Rough figures, taken from calculations and perturbed at random

With approximate hybrid DFT (HSE06), we obtain for a Be–B defect pair (BeAl–BAl) in AlN (aluminum nitride) a binding energy (positive if they attract) (B_Al(0) + Be_Al(-1) → B_Al–Be_Al(-1)) of -0.23 eV. Calculations on B on Ga's site next to F on N's site in wurtzite GaN (P63mc) with approximate hybrid DFT (HSE06) yield a binding energy (positive if they attract) (B_Ga(0) + F_N(0) → B_Ga–F_N(0)) of 1.07 eV. With approximate hybrid DFT (HSE06), we obtain for a Si–Mg defect pair (SiAl–MgAl) in θ-aluminium oxide (C2/m, #12) a binding energy (positive if they attract) (between neutral defects) of 6.38 eV. Calculations on an Y–La defect pair (YZr–LaHf) in ordered Hf0.5Zr0.5O2 (Pc, #7) (ordered alloy structure) with approximate hybrid DFT (HSE06) (remark: the host may rearrange around La_Hf–Y_Zr(+2); the host may rearrange around La_Hf(+2); the host may rearrange around Y_Zr(+1)) yield a binding energy (positive if they attract) (Fermi level at the host's own trapped hole's level) of 0.88 eV. With approximate hybrid DFT (HSE06), we obtain for a Ti–F defect pair (TiHf–FO) in monoclinic hafnium dioxide (P21/c, #14) a binding energy (positive if they attract) (between neutral defects) of 2.6 eV. Calculations on a K–Mg defect pair (K_i–Mg_Si) in quartz (silicon dioxide) (P3221, #154) with approximate hybrid DFT (HSE06) (remark: the host may rearrange around Mg_Si–K_i(+1); Mg_Si–K_i(+1) may not be converged; the host may rearrange around Mg_Si(0)) yield a binding energy (positive if they attract) (Mg_Si(0) + K_i(+1) → Mg_Si–K_i(+1)) of 2.21 eV. With approximate hybrid DFT (HSE06), we obtain for Si on C's site next to a vacancy of C in 4H-SiC (P63mc) (remark: Si_C–v_C can rearrange into a lower defect) a binding energy (positive if they attract) (Si_C(0) + v_C(-1) → Si_C–v_C(-1)) of 1.33 eV. With approximate hybrid DFT (HSE06), we obtain for a H–B defect pair (H_i–B_Ga) in GaAs (gallium(III) arsenide) a binding energy (positive if they attract) (between neutral defects) of 1.49 eV. With approximate hybrid DFT (HSE06), we obtain for C on O's site next to Zr on Ga's site in β-Ga2O3 (C2/m) (remark: C_O–Zr_Ga(+5) has rearranged away from the named sites; C_O–Zr_Ga(+5) may not be converged) a binding energy (positive if they attract) (C_O(+4) + Zr_Ga(+1) → C_O–Zr_Ga(+5)) of -1.71 eV. With approximate hybrid DFT (HSE06), we obtain for an O–O defect pair (O_i–O_N) in beta-silicon nitride (remark: the host may rearrange around O_i(-2)) a binding energy (positive if they attract) (O_N(+1) + O_i(-2) → O_N–O_i(-1)) of 3.27 eV.